ML-r²SCAN gives WMn₃ [Cmcm, No. 63] a T_Debye of 378 K.
ML-r2SCAN+rVV10 gives La4P2Te3 [C2/m] a T_Debye of 219 K.
ML-r²SCAN gives Cu₅Se₆S₂ [P3̄m1, No. 164] a T_Debye of 202 K.
ML-r²SCAN gives Nb4InC2As [P-6m2] a T_Debye of 489 K.
ML-r²SCAN predicts that Mn₂Fe₃Al₄ [C2/m, No. 12] has a T_Debye of 482 K.
ML-r²SCAN predicts that AgKIn₂S₄ [I4̄, No. 82] has a T_Debye of 196 K.
ML-r²SCAN predicts that Nb2VSb [Ama2] has a T_Debye of 403 K.
ML-r²SCAN predicts that MnRhZnSn [P6̄m2, No. 187] has a T_Debye of 281 K.
ML-r²SCAN gives RuNi2Ga3 [P4/mmm] a T_Debye of 412 K.
ML-r²SCAN gives Pu₈CTe₄S₃ [R3̄m, No. 166] a T_Debye of 218 K.
ML-r²SCAN gives InAu₄Zn₂Al [R3̄m, No. 166] a T_Debye of 147 K.
ML-r²SCAN gives Y2Sb [P4/nmm] a T_Debye of 284 K.
ML-r²SCAN gives Ba₂Al₇Pd [P4mm, No. 99] a T_Debye of 334 K.
ML-r²SCAN predicts that La₂Pt₆Si [R3̄m, No. 166] has a T_Debye of 237 K.
ML-r²SCAN predicts that La6NiZn5 [Cmmm] has a T_Debye of 210 K.
ML-r²SCAN gives ScPt₂Pd [P4/mmm, No. 123] a T_Debye of 323 K.
ML-r²SCAN predicts that Y2Mg6Sc15In12Pt3 [P4/mmm] has a T_Debye of 319 K.
ML-r²SCAN predicts that NbNi9Sn2 [P4/mmm] has a T_Debye of 445 K.
ML-r2SCAN+rVV10 predicts that Rb₂Pb₃(CO₃)₃F₂ [P6₃/mmc, No. 194] has a T_Debye of 256 K.
ML-r²SCAN predicts that Ba₂Mg₃In₂ [C2/m, No. 12] has a T_Debye of 200 K.
ML-r²SCAN gives Zr2Fe10Co2Si4Ni3 [Amm2] a T_Debye of 481 K.
ML-r2SCAN+U predicts that MnP₄O₁₂ [C2, No. 5] has a T_Debye of 509 K.
ML-r²SCAN predicts that Ba₆CuB [P3̄1c, No. 163] has a T_Debye of 117 K.
ML-r²SCAN predicts that TaMoSi₂N₅ [P1, No. 1] has a T_Debye of 588 K.